Surrogate-model predictions for known or invented materials

Cd₂SeTe (001) covered by Er / ML-DFT-r2SCAN / specific interfacial energy: -2.60 J/m^2